Na₃Ac₂YO₆ (sodium actinium yttrium oxide) (C2/c, monoclinic); ML-r2SCAN+rVV10; me*: 0.46 m_e
ReK₂Br₂Cl₄ (R-3c, rhombohedral); ML-r2SCAN+rVV10; me*: 3.7 m_e
C₁₁H₇N (P2₁, monoclinic); ML-r2SCAN+rVV10; me*: 4.8 m_e
CaEuIO₆ (P312, trigonal); ML-DFT (r2SCAN); me*: 12.0 m_e
KTbSe₂ (potassium terbium selenide) (R-3m, rhombohedral); ML-r2SCAN+rVV10; me*: 0.51 m_e
Ca₆N₃BrCl₂ (P-3m1, trigonal); ML-DFT (r2SCAN); me*: 0.65 m_e
Rb₂AgYCl₆ (rubidium silver yttrium chloride) (C2/m, monoclinic); ML-r2SCAN+rVV10; me*: 0.70 m_e
LuGe2NbO8 (I-4m2); ML-DFT (r2SCAN); me*: 2.71 m_e